# ML estimates for known or invented materials (not first-principles results)

When intermetallic LaPd6Zn (No. 123) is calculated with ML-r2SCAN (remark: without LO-TO splitting), the ω_max(Γ) is 214 cm-1.
We ran ML-r2SCAN+U on MnV(PO4)2F2 (No. 2) (remark: without LO-TO splitting) and found that its ω_max(Γ) is 1152 cm-1.
When Ti8Ni4TeS (No. 99) is calculated with ML-r2SCAN (remark: without LO-TO splitting), the ω_max(Γ) is 385 cm-1.
We ran ML-HSEsol on LiSr4BiTe3 (lithium strontium bismuth telluride) (No. 59) (remark: without LO-TO splitting) and found that its ω_max(Γ) is 291 cm-1.
We ran ML-r2SCAN on AgF2 (silver fluoride) (No. 71) (remark: without LO-TO splitting) and found that its ω_max(Γ) is 418 cm-1.
We ran ML-r2SCAN on BaGa2ZrO6 (barium gallium zirconium oxide) (No. 2) (remark: without LO-TO splitting) and found that its ω_max(Γ) is 780 cm-1.
When LiTbO2 (lithium terbium oxide) (No. 62) is calculated with ML-r2SCAN (remark: without LO-TO splitting), the ω_max(Γ) is 678 cm-1.
When Ac(HCO2)3 (No. 160) is calculated with ML-r2SCAN+U (remark: without LO-TO splitting), the ω_max(Γ) is 2990 cm-1.